Estimated by a model fitted to DFT

film of Zr (0001) on ZrSiO4 (101) (zircon structure)
functional: estimated r²SCAN+rVV10
remark: this method failed a lab check: a work of adhesion's change between two substrates
work of interfacial separation per unit area: 2.21 J/m2

P6/mmm VB2 (10-12)/Fm-3m KCl (110)
functional: estimated r²SCAN+rVV10
remark: this method failed a lab check: work of separation
interface separation energy: 1.06 J/m2

I4/mcm Fe2B (101)/P21/c HfO2 (10-1)
functional: estimated r²SCAN+rVV10
remark: this method failed a lab check: work of separation
interface separation energy: 1.84 J/m2

P4/mmm TiAlN2 (001) [rock salt (100)]/Fm-3m K2Se (111)
functional: estimated r²SCAN+rVV10
remark: this method failed a lab check: work of separation
interface separation energy: 0.37 J/m2

Pm-3m TiRu (100)/Pm-3m LuPd (110)
functional: estimated r²SCAN+rVV10
interface separation energy: 3.72 J/m2

I4/mcm Co2B (211)/Fm-3m TbAs (100)
functional: estimated r²SCAN+rVV10
interface separation energy: 2.31 J/m2

P63/mmc Nd(0001) on P63/mmc Sr(10-10)
functional: estimated r²SCAN+rVV10
interface separation energy: 1.12 J/m2

I41/amd TiO2 (101)/Cc Cu2GeS3 (010)
functional: estimated r²SCAN+rVV10
interface separation energy: 0.96 J/m2

Pm-3m SrTiO3 (110)/R-3m Sr2NBr (10-14)
functional: estimated r²SCAN+rVV10
interface separation energy: 0.67 J/m2

F-43m NiMnSb (111)/R-3 Ba2BiSbO6 (0001)
functional: estimated r²SCAN+rVV10
remark: this method failed a lab check: work of separation
interface separation energy: 1.88 J/m2

P63/mmc Er (0001)/F-43m YNiSb (110)
functional: estimated r²SCAN+rVV10
remark: this method failed a lab check: work of separation
interface separation energy: 2.42 J/m2

Fm-3m Ag (100)/Fm-3m Mg2Si (110)
functional: estimated r²SCAN+rVV10
remark: this method failed a lab check: work of separation
interface separation energy: 1.68 J/m2